Predictions of a model fitted to DFT for real and hypothetical materials.

Eu24MnO48Ti7 (No. 8) by ML-HSE06 => estimated bandgap energy 0.09 eV
Cu2S3Zn (No. 194) by ML-HSE06 => estimated bandgap energy 0.00 eV